Machine-learning estimates, not calculations

Within ML-predicted r²SCAN+rVV10, the SiO2(100) (I-42d)/TbN(100) interface is found to have a work of separation of 1.56 J/m².
the TiSb2(101)/ScSi(010) interface was studied in ML-predicted r²SCAN+rVV10, where its work of separation equals 1.72 J/m².
Pt(111)/LiCl(001) was studied in ML-predicted r²SCAN+rVV10 (remark: this method failed a lab check: a work of adhesion's change between two substrates), where its work of separation equals 0.57 J/m².
Within ML-predicted r²SCAN+rVV10, Cu(001)/Y-terminated YB2(0001) (remark: this method has passed no lab check, and failed one on pairs that react) is found to have a work of separation of 2.81 J/m².
Within ML-predicted r²SCAN+rVV10, R-3m Bi4Se3(0001) on R-3 ZnTiO3(0001) (remark: this method failed a lab check: work of separation) is found to have a work of separation of 0.49 J/m².
the MgPd(110)/TbAs(100) interface was studied in ML-predicted r²SCAN+rVV10, where its work of separation equals 1.5 J/m².
the Ag(111)/Rh2P(100) interface was studied in ML-predicted r²SCAN+rVV10, where its work of separation equals 2.9 J/m².
Within ML-predicted r²SCAN+rVV10, the WSe2(0001)/BAs(111)A interface is found to have a work of separation of 0.35 J/m².